Surrogate-model predictions

surrogate HSE06 hybrid DFT predicts that a substitutional bismuth impurity adjacent to a substitutional ruthenium impurity in diamond-cubic Ge (remark: shallow levels aren't counted) has a (3+/2+) defect level above the top of the valence band of 0 eV. ML-predicted HSE06 hybrid DFT predicts that an aluminum-for-silicon substitution adjacent to a fluorine-for-silicon substitution in 4H-SiC (space group No. 186) has an E_bind for neutral pair from neutral constituents (energy released on pairing) of 2.69 eV. estimated HSE06 hybrid DFT gives a barium-for-aluminum substitution adjacent to a carbon-for-aluminum substitution in w-AlN an E_bind for Ba_Al⁺ + C_Al⁺ -> (Ba_Al-C_Al)²⁺ (energy released on pairing) of 1.32 eV. surrogate HSE06 hybrid DFT gives a silver-for-cadmium substitution adjacent to a sodium-for-cadmium substitution in cubic CdTe an E_bind for Ag_Cd⁻ + Na_Cd⁻ -> (Ag_Cd-Na_Cd)²⁻ (energy released on pairing) of -0.27 eV.